Estimates, from a fitted model

Each compound, then its ML-estimated energy gap [electron volts]
Nb₂Se₀.₀₆S₂.₉₄O₁₄ is 3.5
La₃Si₁.₉₆Sn₀.₀₄As₄ is 0.54
CsP₂Se₇Sm is 2.1
tetragonal KIn₀.₅₈Ga₀.₄₂S₂ [No. 122] is 3.2
Zn₀.₉Ga₀.₁₃P₀.₁S₀.₈₇ is 2.8
orthorhombic OPdSe [No. 61] is 0.9
tetragonal Tl₀.₈Y₀.₈₆Sn₀.₁₄Se₂ [No. 140] is 1.5
CsEu₀.₂In₀.₈O₂ is 2.9
Al₂Cr₁.₉₆Co₀.₀₄Ag₂S₃F₈ is 2.7
Tl₃.₄Cs₀.₆PbSe₃ is 0.9
TiRhSb is 1.4
Zn₄As₅.₉P₀.₁ON₁₂ is 3.1
BSr is 1.9
Eu₄O₄Se₄Ti is 0.8
Cs₂Na₅O₁₀Sn₂V is 3.3
CrPrS₃ is 1.2
NaMg2P3O10 is 7.9
Ba₂NdO₆Ta is 4.4
CoHoO₉Se₃ is 3.5
O₆TeWZn₂ is 3.7
rhombohedral Fe₁.₉₆Cu₀.₀₄O₃ [No. 167] is 2.2
Al₃LaSe₆ is 2.6
orthorhombic Zn₀.₉₄Mg₀.₀₆GeN₂ [No. 33] is 3.2
Zn₃Te₂Mo₀.₉₈W₀.₀₂O₁₀ is 3.9
Hf₀.₉₂Ti₀.₀₈GeO₄ is 4.8
Y₀.₉₆Sm₀.₀₄PS₄ is 3.0
Br₂CGd₂ is 0.46
RbLi₁.₈K₀.₂B₃H₁₂ is 7.5
Ag₂S₀.₉₄Te₀.₀₆ is 1.0
Cl₆FeMo is 1.8
monoclinic Nd₂O₆ZnZr [No. 14] is 4.7
Fe₂H₆O₁₅Se₃ is 2.6